Estimates for ideal, clean interfaces

According to ML-predicted r²SCAN+rVV10, SrTl (110) (Pm-3m) on top of Au (111) (Fm-3m) has an interfacial work of separation of 2.06 J/m^2. According to ML-predicted r²SCAN+rVV10, RbTbS2 (10-14) (R-3m) on top of RbTbSe2 (10-14) (R-3m) has an interfacial work of separation of 1.03 J/m^2.